These calculated values have been blurred a little, so none is exact.

In the case of Hg0.1875Mg0.8125S0.9375Se0.0625/MgS on GaAs(001), the CBM of MgS relative to Hg0.1875Mg0.8125S0.9375Se0.0625 from approximate HSE06 + SOC is 0.85 eV.
When the InAs1−xPx (x = 0.375)/InxGa1−xAs (x = 0.5625) heterojunction, (001) orientation, at the in-plane lattice constant of InP is treated with approximate HSE06 + SOC, the CBM of In0.5625Ga0.4375As relative to InAs0.625P0.375 is 0.11 eV.
With the approximate HSE06 + SOC functional, the CBM of Zn0.5Cd0.5Se relative to MgSe for the MgSe/ZnxCd1−xSe (x = 0.5) heterojunction, (001) orientation, at the in-plane lattice constant of InP works out to about -1.0 eV.
We report the approximate HSE06 + SOC CBM of Ge relative to ZnSe0.875Te0.125 for ZnSe0.875Te0.125/Ge on Ge(110) (remark: this method failed a lab check: barrier for electrons) as about 0.03 eV.
The approximate HSE06 + SOC data give the CBM of GaSb relative to MgSe0.5625Te0.4375 for the MgSe1−xTex (x = 0.4375)/GaSb heterojunction, (110) orientation, at the in-plane lattice constant of GaSb (remark: this method failed a lab check: barrier for electrons) as -0.51 eV.
For the Si1−xGex (x = 0.84375)/Ge heterojunction, (001) orientation, at the in-plane lattice constant of Si0.25Ge0.75, we find the approximate HSE06 + SOC CBM of Ge relative to Si0.15625Ge0.84375 to be -0.19 eV.
For the CBM of Al0.0625Ga0.9375As0.8125P0.1875 relative to Ge of the Ge/Al0.0625Ga0.9375As0.8125P0.1875 heterojunction, (110) orientation, at the in-plane lattice constant of Ge (remark: this method failed a lab check: barrier for electrons), approximate HSE06 + SOC yields -0.14 eV.
